Surrogate-model predictions

Within ML-predicted r2SCAN+rVV10, I41/amd YSi2(101) on Pm-3m HoMg(100) is found to have a work of separation per unit area of 2.71 J/m2.

Within ML-predicted r2SCAN+rVV10, P4_2/mnm NiF2(100)/P-3m1 Tm2O2S(01-11) is found to have a work of separation per unit area of 0.82 J/m2.

Fd-3m TiW(111) [bcc (111)]/I4_1/amd WB(001) was studied in ML-predicted r2SCAN+rVV10, where its work of separation per unit area equals 4.65 J/m2.

Pmmn Cu3Sn(100)/C2/c Pd5B2(100) was studied in ML-predicted r2SCAN+rVV10, where its work of separation per unit area equals 2.84 J/m2.

Within ML-predicted r2SCAN+rVV10, P42/mnm IrO2(110) on R-3 Ba2BiSbO6(01-12) (remark: this method failed a lab check: work of separation) is found to have a work of separation per unit area of 1.26 J/m2.

Within ML-predicted r2SCAN+rVV10, P-3m1 Pr2O2S(0001) on R-3m Bi2Te3(0001) is found to have a work of separation per unit area of 0.35 J/m2.

Within ML-predicted r2SCAN+rVV10, C2/c LaNbO4(110)/P-3m1 SrMg2N2(10-11) is found to have a work of separation per unit area of 1.06 J/m2.

Within ML-predicted r2SCAN+rVV10, Im-3m Nb(110)/Cmcm ZrSi(111) is found to have a work of separation per unit area of 3.72 J/m2.

Within ML-predicted r2SCAN+rVV10, Pm-3m ZrIr3(100)/Aem2 Bi2TeO5(100) (remark: this method failed a lab check: work of separation) is found to have a work of separation per unit area of 2.09 J/m2.

Within ML-predicted r2SCAN+rVV10, R3m MoS2(0001)/Pm-3m SrTiO3(100) is found to have a work of separation per unit area of 0.52 J/m2.

Ru(0001)/rock salt-type ZrN(110) was studied in ML-predicted r2SCAN+rVV10 (remark: this method has passed no lab check, and failed one on pairs that react), where its interface separation energy equals 3.89 J/m2.

Im-3m W(110)/Fm-3m PrH2(110) was studied in ML-predicted r2SCAN+rVV10, where its work of separation per unit area equals 2.59 J/m2.